Estimated by a model fitted to DFT

Task: estimate the ML-predicted r2SCAN+rVV10 result for tetragonal AlGaAs2 (001) [zincblende (100)] grown on orthorhombic SrBi2Ta2O9 (100).
Answer: interfacial work of separation 1.36 J m-2

Q: What does ML-predicted r2SCAN+rVV10 give for cubic BP (110) grown on cubic Xe (110)?
A: The interfacial work of separation is 0.18 J m-2.

Task: estimate the ML-predicted r2SCAN+rVV10 result for kagome CoSn (0001) grown on orthorhombic Ag3Sn (100).
Answer: interfacial work of separation 2.26 J m-2

Task: estimate the ML-predicted r2SCAN+rVV10 result for P63/mmc Tl(0001) on P4/nmm PbBrF(001) (remark: this method failed a lab check: work of separation).
Answer: interfacial work of separation 0.32 J m-2

Q: What does ML-predicted r2SCAN+rVV10 give for hexagonal Ba4Ta2O9 (0001) grown on loellingite FeAs2 (001)?
A: The interfacial work of separation is 0.54 J m-2.

Task: estimate the ML-predicted r2SCAN+rVV10 result for α-Ga (100) grown on CsCl-type SmRh (110).
Answer: interfacial work of separation 2.4 J m-2

Q: What does ML-predicted r2SCAN+rVV10 give for C49 ZrSi2 (010) grown on hexagonal MoC (10-11)?
A: The interfacial work of separation is 4.57 J m-2.

Task: estimate the ML-predicted r2SCAN+rVV10 result for TiSi2 (010) (Fddd) grown on tetragonal Ta2Ni (110).
Answer: interfacial work of separation 5.29 J m-2

Task: estimate the ML-predicted r2SCAN+rVV10 result for D0a TaNi3 (100) grown on rhombohedral Ga2O3 (10-11) (remark: this method failed a lab check: work of separation).
Answer: interfacial work of separation 2.82 J m-2

Task: estimate the ML-predicted r2SCAN+rVV10 result for β-Ta2N (0001) grown on CsCl-type PrHg (111).
Answer: interfacial work of separation 3.01 J m-2

Q: What does ML-predicted r2SCAN+rVV10 give for fcc Pt (111) grown on hexagonal YGa2 (11-20)?
A: The interfacial work of separation is 4.19 J m-2.

Q: What does ML-predicted r2SCAN+rVV10 give for Cmc21 BaMgF4(010) on F-43m BeSe(110)?
A: The interfacial work of separation is 0.42 J m-2.